Throughout this document, values are a machine-learned model's estimates of what the named functional would produce, not calculations or measurements. Some random noise has been added.

Note on Sb at a site normally held by Si at the interface of Hf3Ge2 on Si(100) (remark: an idealized interface): interfacial segregation energy with ML-DFT-r2SCAN is -0.4 eV.
ML-DFT-HSE06 predicts the capture energy (drop in energy on adding one neutral interstitial to the neutral cluster) for a cluster of two Sb substituted next to a vacancy in silicon-I with one N atom in an interstitial position attached to be about 2.5 eV.
Question: For one Na atom in an interstitial position trapped by a single SeV defect in diamond-cubic Ge (Fd-3m), what is the attachment energy (one extra neutral interstitial joining a neutral cluster, positive if bound) in ML-DFT-HSE06? Answer: about 1.89 eV.
With ML-r2SCAN+rVV10, the relaxed work of separation (cost per unit area of detaching the film, with the impurity on the more favourable face) for the interface between Sn(100) and rock salt-structured VC(001) containing 1 ML of Mn (remark: this method has passed no lab check, and failed one on pairs that react) is about 3.57 J/m2.
What does ML-DFT-HSE06 give for the binding energy (positive if they attract) (between neutral defects) of the Ni_{i}–Mn_{i} center in 4H-carborundum? 1.31 eV.
System: the Au(111)/rutile-structured OsO2(110) boundary decorated with S impurities at 6.4e14 cm⁻² (remark: not checked against measurements); functional: ML-DFT-r2SCAN; relaxed adhesion energy (work per area to split the interface, minimized over which surface keeps the impurity): about 0.01 J/m2.
The segregation energy (minimum dopant energy over interface sites minus its energy within the semiconductor) for the H interstitial at the boundary between Si(111) and a film of Ti2In5 (remark: an idealized interface), according to ML-DFT-r2SCAN, is -1.7 eV.
Property: pairing energy (positive = bound) for neutral pair from neutral constituents; system: Nb on Si's site next to Zr on Si's site in zinc-blende SiGe (F-43m, an ordered alloy); ML-DFT-HSE06 value: 0.55 eV.
For the incremental binding energy (separate cluster and interstitial minus the combined complex, all neutral) for the Li interstitial added to the vacancy-centred As4V cluster in diamond-cubic Ge (Fd-3m), the ML-DFT-HSE06 value is 1.8 eV.
The E_bind for neutral pair from neutral constituents (positive means attraction) obtained with ML-DFT-HSE06 for Ba on Si's site next to In on Si's site in zinc-blende SiGe (F-43m, an ordered alloy) is about 0.6 eV.
If you need the association energy (isolated defects minus complex) for neutral pair from neutral constituents for Na on a lattice site adjacent to Nb on a lattice site in diamond cubic Si, ML-DFT-HSE06 gives 2.8 eV.
At the ML-DFT-HSE06 level, the binding energy (positive if they attract) (between neutral defects) for Ag on Si's site next to Nb on Ge's site in zinc-blende SiGe (F-43m, an ordered alloy) is about 1.84 eV.
[ML-DFT-HSE06] The binding energy (positive if they attract) (between neutral defects) for a Fe substitutional on La complexed with an Al-site vacancy (Fe_{La}–V_{Al}) in rhombohedral LaAlO3 (R-3c, rhombohedral) is 0.67 eV.
For the binding energy (positive if they attract) (between neutral defects) for H on Se's site next to interstitial Sc in zinc-blende ZnSe (F-43m), the ML-DFT-HSE06 value is 1.9 eV.
